These calculated values have been blurred a little, so none is exact

Formula; Space group; System; Functional; Remark; Result
monoclinic ZrO2; -; Sr on Zr's site next to interstitial H; approximate HSE06; the host may rearrange around Sr_Zr–H_i(+1); +1/-1 level relative to the VBM 1.39 eV
zinc-blende SiGe; -; single Sb atom replacing Si adjacent to a single Ga atom replacing Si, an ordered alloy; approximate HSE06; -; binding energy (Fermi level at the valence band's top) 0.19 eV
hafnon (HfSiO4); -; vacancy of O next to interstitial H; approximate HSE06; the atom fills the vacancy; energy released by the reaction v_O(0) + H_i(+1) → v_O–H_i(+1) 2.3 eV
polar orthorhombic HfO2; -; Y substituting for Hf with the N_O substitutional defect as its nearest neighbour; approximate HSE06; -; charge-neutral pair binding energy 1.51 eV
InGaAs2; -; Na_int in charge state +1, ordered zinc-blende; approximate r2SCAN; -; migration barrier (within the (0 0 1) plane) 0.69 eV
alpha-Al2O3; R-3c; F on O's site next to Mg on Al's site; approximate HSE06; -; association energy for F_O(+1) + Mg_Al(-1) → F_O–Mg_Al(0) 1.03 eV
silicon; -; complex of substitutional Au on the Si site and H at an interstitial site at nearest-neighbour separation; approximate HSE06; -; location of ε(+1/0) above the valence band edge 0.2 eV
zinc-blende GaAs; F-43m; O in place of one As atom next to the Ga vacancy; approximate HSE06; v_Ga can rearrange into a lower defect; binding energy (positive if they attract) (Fermi level at the valence band's top) 1.36 eV
bulk 2H-WSe2; -; N_Se substitution next to P replacing a Se atom; approximate HSE06; -; Fermi-level-dependent binding energy at the valence band's top -0.05 eV
β-Ga2O3; -; Ca occupying one Ga site with one Si atom in place of a host Ga atom as its nearest neighbour; approximate HSE06; -; binding energy of the pair in charge state +1 0.56 eV
MgO; Fm-3m; nearest-neighbor pair of a V_Mg vacancy and a Sc_Mg substitution; approximate HSE06; -; binding energy when E_F lies at the conduction band's bottom 0.79 eV
BN; F-43m; interstitial Ru diffusion, zinc-blende, charge +1, unpaired electrons: 1; approximate HSE06; -; hopping barrier for long-range diffusion (in all three dimensions) 2.37 eV
sinoite (Si2N2O); -; interstitial H and the H_i defect on neighbouring sites; approximate HSE06; -; +2/0 level relative to the VBM 1.85 eV
4H-SiC; P63mc; 1NN complex of As occupying one Si site with the S-on-C substitution; approximate HSE06; -; binding energy (positive if they attract) (Fermi level at the valence band's top) -1.45 eV
wurtzite ZnO; P63mc; Li_i defect immediately neighbouring Mg on the Zn sublattice; approximate HSE06; -; binding energy with pair and constituents neutral 0.2 eV
fluorite CaF2; -; diffusing Pt interstitials, q = +2; approximate HSE06; -; activation energy for migration (in all three dimensions) 1.65 eV
bulk 2H-MoS2; -; diffusing Zn interstitials in charge state 0; approximate HSE06; -; migration barrier (within the (0 0 1) plane) 1.22 eV
C-type Sc2O3; -; Mg_Sc-N_O pair; approximate HSE06; -; (+3/+2) level measured from the valence band maximum 1.24 eV
α-quartz SiO2; P3221; H interstitial in the first coordination shell of substitutional B on the Si site; approximate HSE06; -; binding energy evaluated at the valence band's top 0.29 eV
zinc-blende InP; -; Co in interstitial configuration, q = +1, unpaired electrons: 2; approximate HSE06; The search reached its limit of time before it had tried every likely hop, so a lower path is likelier than usual; kinetic barrier to long-range diffusion (in all three dimensions) 0.58 eV
C; Fd-3m; migration of interstitial Al, diamond-cubic, charge +3; approximate HSE06; -; activation energy for migration (in all three dimensions) 1.84 eV
tetragonal SrTiO3; -; nearest-neighbour pair of a vacancy left by a missing O atom and an empty Ti lattice site; approximate HSE06; "sensitive to the host's soft mode; the perfect host can distort, which the reference lacks; the host may rearrange around v_O–v_Ti(0); the host may rearrange around v_Ti(0); v_Ti can rearrange into a lower defect"; neutral complex dissociation energy 5.26 eV
wurtzite AlN; -; V_N defect adjacent to a single Mg atom replacing Al; approximate HSE06; -; binding energy associated with Mg_Al(-1) + v_N(+3) → Mg_Al–v_N(+2) 1.89 eV
ZnTe; F-43m; vacancy on the Te sublattice and H at an interstitial site side by side; approximate HSE06; "the host may rearrange around v_Te–H_i(-1); v_Te–H_i can rearrange into a lower defect"; transition level below conduction band (+1/-1) 0.95 eV